Machine-learning estimates for materials that may not exist:

1. P-4m2 HgCdTe2(112) [zincblende (110)] on Fd-3m Si(100), fit 3: ML-r2SCAN+rVV10 with HSE06 band edges VBM of HgCdTe$_{2}$ relative to Si -0.17 eV
2. Fm-3m lead telluride (111)/P6$_{3}$/mmc BaAgSb (11-20) stack, fit 2: ML-r2SCAN+rVV10 with HSE06 band edges VBM of PbTe relative to BaAgSb -0.82 eV